Approximate values: calculated results with some random noise added.

Density functional theory with approximate r2SCAN meta-GGA puts the transition level ε(1+/2+) measured from the VBM for Sn(In)–W(In) in InGaZnO4 (P2/m, alloy in an ordered configuration) (remark: at or just beyond a band edge in HSE06) at 1.85 eV.
Note that the approximate HSE06 hybrid DFT transition level ε(1+/2+) measured from the VBM for N(O)–N(O) in cubic Y2O3 is 2.81 eV.
This section concerns Sn on Ga's site next to a vacancy of In in InGaZnO4 (P2/m, an ordered alloy) (remark: Sn_Ga–v_In(-1) can rearrange into a lower defect; Sn_Ga–v_In(-2) can rearrange into a lower defect; Sn_Ga–v_In can rearrange into a lower defect), whose transition level ε(2−/1−) measured from the VBM in approximate PBE0 is 2.17 eV.
For V(S)–V(W) in 2H-WS2 (P63/mmc) (remark: a lower state of v_S–v_W(-1) may be missing), approximate HSE06 hybrid DFT gives the transition level ε(2−/1−) measured from the VBM as 0.64 eV.
For the transition level ε(1+/3+) measured from the VBM of Mo(In)–O(i) in bixbyite In2O3, approximate HSE06 hybrid DFT yields about 0.73 eV.
The short answer is that the approximate HSE06 hybrid DFT transition level ε(1−/0) measured from the VBM for O(Se)–H(i) in 2H-WSe2 (P63/mmc) is about 1.42 eV.
For C(Si)–N(i) in 4H-SiC (remark: C_Si–N_i(+2) can rearrange into a lower defect; the host may rearrange around C_Si–N_i(+2); C_Si–N_i(+1) can rearrange into a lower defect; the host may rearrange around C_Si–N_i(+1); C_Si–N_i can rearrange into a lower defect), the approximate r2SCAN meta-GGA transition level ε(1+/2+) measured from the VBM is about 0.8 eV.
Density functional theory with approximate r2SCAN meta-GGA puts the transition level ε(0/1+) measured from the VBM for Ga(Si)–S(C) in 4H-SiC at about 2.3 eV.
With approximate r2SCAN meta-GGA, the transition level ε(2−/1−) measured from the VBM for N(S)–Nb(W) in 2H-WS2 is 0.45 eV.
